# Output of a DFT surrogate for real and hypothetical materials (not calculations)

Compound & Method & Remark & Φ$_{m}$,eff [eV] \\
\hline
film of Al$_{3}$La on amorphous ZrO$_{2}$ & ML-DFT (r2SCAN) & a learned potential made the glass; this method failed a lab check & 3.64 \\
film of TcLu$_{3}$ on amorphous HfO$_{2}$ & ML-DFT (r2SCAN) & a learned potential made the glass; this method failed a lab check & 3.29 \\
largely disordered AuTl on amorphous Al2O3 & ML-DFT (r2SCAN) & a learned potential made the glass; this method failed a lab check & 4.10 \\
film of Ca$_{3}$Rh on amorphous ZrO$_{2}$ & ML-DFT (r2SCAN) & a learned potential made the glass; this method failed a lab check & 3.56 \\
film of crystalline Au$_{3}$Tc on amorphous ZrO$_{2}$ & ML-DFT (r2SCAN) & a learned potential made the glass; this method failed a lab check & 4.70 \\
film of crystalline Hf$_{3}$MoC$_{4}$ on amorphous HfO$_{2}$, with 4.5 O/nm² at the interface & ML-DFT (r2SCAN) & a learned potential made the glass; this method failed a lab check & 3.74 \\
film of Re$_{3}$Cr on amorphous HfO$_{2}$, with 2 O/nm² at the interface & ML-DFT (r2SCAN) & a learned potential made the glass; this method failed a lab check & 4.24 \\
CoPt on amorphous HfO2 & ML-DFT (r2SCAN) & a learned potential made the glass; this method failed a lab check & 4.81 \\